# Values estimated by a neural network for possibly hypothetical materials (not first-principles results)

(La₀.₈₉Bi₀.₁₁)₂O₃ glass was studied in ML-r²SCAN+rVV10 (remark: a learned potential made the glass), where its Young's modulus equals 71 GPa. (Hf₀.₉₃Te₀.₀₇)O₂ glass was studied in ML-r²SCAN+rVV10 (remark: a learned potential made the glass), where its Young's modulus equals 140 GPa.